Machine-learning estimates, not calculations

Task: estimate the ML-predicted DFT-HSE06 result for a complex of an oxygen-for-sulfur substitution and an iron-for-tungsten substitution in 2H-tungsten(IV) sulfide (remark: shallow levels aren't counted).
Answer: transition level (0/2−) above E$_{v}$ 0.93 eV

Task: estimate the surrogate DFT-HSE06 result for C on Hf's site next to C on Si's site in HfSiO4 (I41/amd) (remark: shallow levels aren't counted).
Answer: transition level (0/2−) above E$_{v}$ 4.57 eV